# ML estimates for known or invented materials (not simulated directly)

crystal; theory; interface energy [J/m^2]
YCu2 on GaSb(001); ML-r2SCAN; -0.59